These calculated values have been blurred a little, so none is exact

Crystal; Symmetry; System; Method; Result
SiC; P63mc; mobile interstitial Hf in charge state +4, 4H; approximate HSE06; long-range migration barrier (within the (0 0 1) plane) 2.79 eV
monoclinic HfO2; -; Na(i) carrying total charge +1; approximate r2SCAN; migration barrier (within the (-1 0 2) plane) 2.64 eV